Fe2Ge2Mg3O22W7 [Amm2, #38] by ML-r2SCAN shifted to the HSE06 gap -> efficiency of an ideal solar cell 0.5 μm thick by direct absorption 16.4 %
CrMoO12Rb2Zn3 [P6_3mc, #186] by ML-r2SCAN+U shifted to the HSE06 gap -> efficiency of an ideal solar cell 0.5 μm thick by direct absorption 2.6 %
FrRb7Te2P6Au8 [P21/m] by ML-r2SCAN+rVV10 shifted to the HSE06 gap -> efficiency of an ideal solar cell 0.5 μm thick by direct absorption 23.7 %
Li5SbSe4IBr [Amm2] by ML-r2SCAN shifted to the HSE06 gap -> efficiency of an ideal solar cell 0.5 μm thick by direct absorption 8.4 %
C12H22Br4O2 [Fdd2, #43] by ML-r2SCAN+rVV10 shifted to the HSE06 gap -> efficiency of an ideal solar cell 0.5 μm thick by direct absorption 0.1 %
As3K3Sn2 [Cmcm, #63] by ML-r2SCAN shifted to the HSE06 gap -> efficiency of an ideal solar cell 0.5 μm thick by direct absorption 26.1 %
Ti2Pt2GeSi [Pm] by ML-r2SCAN shifted to the HSE06 gap -> efficiency of an ideal solar cell 0.5 μm thick by direct absorption 11.9 %
F27NbRb2Se7Sr21 [R-3, #148] by ML-r2SCAN shifted to the HSE06 gap -> efficiency of an ideal solar cell 0.5 μm thick by direct absorption 10.3 %
F6IrP [C2, #5] by ML-r2SCAN+rVV10 shifted to the HSE06 gap -> efficiency of an ideal solar cell 0.5 μm thick by direct absorption 0.0 %
F6K2RbTl3 [C2/m, #12] by ML-r2SCAN+rVV10 shifted to the HSE06 gap -> efficiency of an ideal solar cell 0.5 μm thick by direct absorption 0.0 %
Cs6KO36Pu9Rb2 [P1, #1] by ML-r2SCAN shifted to the HSE06 gap+SOC -> efficiency of an ideal solar cell 0.5 μm thick by direct absorption 13.8 %
NbO4Sc [P2/c, #13] by ML-r2SCAN shifted to the HSE06 gap -> efficiency of an ideal solar cell 0.5 μm thick by direct absorption 0.0 %
Tl2MoS4 [Pnma] by ML-r2SCAN+rVV10 shifted to the HSE06 gap -> efficiency of an ideal solar cell 0.5 μm thick by direct absorption 15.0 %
H7N3P9 [I4/m, #87] by ML-r2SCAN+rVV10 shifted to the HSE06 gap -> efficiency of an ideal solar cell 0.5 μm thick by direct absorption 9.5 %
Cl4GaLi [I4_1/a, #88] by ML-r2SCAN+rVV10 shifted to the HSE06 gap -> efficiency of an ideal solar cell 0.5 μm thick by direct absorption 0.0 %
C16H24GeN6O12 [P-1, #2] by ML-r2SCAN+rVV10 shifted to the HSE06 gap -> efficiency of an ideal solar cell 0.5 μm thick by direct absorption 0.0 %
BaSe18Sr2V6 [C222, #21] by ML-r2SCAN shifted to the HSE06 gap -> efficiency of an ideal solar cell 0.5 μm thick by direct absorption 26.6 %
ClHOSr [R3m, #160] by ML-r2SCAN+U+rVV10 shifted to the HSE06 gap -> efficiency of an ideal solar cell 0.5 μm thick by direct absorption 0.0 %
As2CaO8V2 [C2/c, #15] by ML-r2SCAN+U shifted to the HSE06 gap -> efficiency of an ideal solar cell 0.5 μm thick by direct absorption 2.6 %
Cl7NaTl2 [I4/mmm, #139] by ML-r2SCAN+rVV10 shifted to the HSE06 gap -> efficiency of an ideal solar cell 0.5 μm thick by direct absorption 5.6 %
I5K3Na2 [C2/m, #12] by ML-r2SCAN shifted to the HSE06 gap+SOC -> efficiency of an ideal solar cell 0.5 μm thick by direct absorption 0.0 %
Cl2Na5S4Sb [Amm2, #38] by ML-r2SCAN shifted to the HSE06 gap -> efficiency of an ideal solar cell 0.5 μm thick by direct absorption 0.7 %
InGa(RhO3)2 [Pbca] by ML-r2SCAN shifted to the HSE06 gap -> efficiency of an ideal solar cell 0.5 μm thick by direct absorption 4.9 %
C15H21I3 [R3, #146] by ML-r2SCAN+rVV10 shifted to the HSE06 gap -> efficiency of an ideal solar cell 0.5 μm thick by direct absorption 0.0 %
Mg9Mn2O15Sr2 [P-1, #2] by ML-r2SCAN shifted to the HSE06 gap -> efficiency of an ideal solar cell 0.5 μm thick by direct absorption 0.2 %
BaMgNbO6Y [F-43m, #216] by ML-r2SCAN shifted to the HSE06 gap -> efficiency of an ideal solar cell 0.5 μm thick by direct absorption 0.0 %
Mn4OF6 [C2/c] by ML-r2SCAN+U shifted to the HSE06 gap -> efficiency of an ideal solar cell 0.5 μm thick by direct absorption 0.0 %
Rb16Th8Cd7HgTe32 [P2/m] by ML-r2SCAN+rVV10 shifted to the HSE06 gap -> efficiency of an ideal solar cell 0.5 μm thick by direct absorption 18.1 %
BaP2GeO8 [P-1] by ML-r2SCAN shifted to the HSE06 gap -> efficiency of an ideal solar cell 0.5 μm thick by direct absorption 0.0 %
Ca5Au2O8 [I4/mmm] by ML-r2SCAN shifted to the HSE06 gap -> efficiency of an ideal solar cell 0.5 μm thick by direct absorption 0.7 %
C21H15ClO [Cc] by ML-r2SCAN+rVV10 shifted to the HSE06 gap -> efficiency of an ideal solar cell 0.5 μm thick by direct absorption 2.6 %
Mg2MoO6Te [P2_1/c, #14] by ML-r2SCAN+U shifted to the HSE06 gap -> efficiency of an ideal solar cell 0.5 μm thick by direct absorption 13.4 %